Machine-learning estimates, not calculations

At the ML-estimated HSE06 level, a vacancy of O next to interstitial N in HfO2 in Pca21 shows a binding energy (positive if they attract) (v_O(+2) + N_i(+3) → v_O–N_i(+5)) of 0.07 eV.